Estimated by a model fitted to DFT

Crystal; Method; Remark; Interfacial work of separation [J m⁻²]
Fd-3m YPt2(110) on Fd-3m Ge(110); ML-estimated r2SCAN+rVV10; this method failed a lab check: work of separation; 2.39
film of Fd-3m ZnAl2S4 (100) on Fd-3m Y2Ti2O7 (100); ML-estimated r2SCAN+rVV10; -; 1.51
film of Fm-3m Yb (111) on P6_3/mmc Ru (10-11); ML-estimated r2SCAN+rVV10; -; 3.33
film of P6_3/mcm Mn5Ge3 (10-10) on I4/mmm Sr4As2O (001); ML-estimated r2SCAN+rVV10; this method failed a lab check: work of separation; 0.88
film of P4/nmm ZrSiS (001) on P4/nmm ThOS (001); ML-estimated r2SCAN+rVV10; this method failed a lab check: work of separation; 0.32
I4/mcm Nb5Si3(110) on P213 CoSi(110); ML-estimated r2SCAN+rVV10; -; 3.84
Pa-3 PdSb2(111) on P6/mmm CoSn(0001); ML-estimated r2SCAN+rVV10; -; 2.75
Fm-3m ThN(100) on R-3m BaGeF6(01-12); ML-estimated r2SCAN+rVV10; this method failed a lab check: work of separation; 1.44
film of Im-3m Na (110) on Ibam Na3AgO2 (110); ML-estimated r2SCAN+rVV10; this method failed a lab check: work of separation; 0.77
C2/m CuAl(001) on Fddd SrN6(011); ML-estimated r2SCAN+rVV10; this method failed a lab check: work of separation; 0.66
R-3m CdCl2(0001) on P63mc GaN(10-10); ML-estimated r2SCAN+rVV10; -; 0.33
film of Cmcm Pd3S (001) on I4/mmm In (101); ML-estimated r2SCAN+rVV10; -; 2.71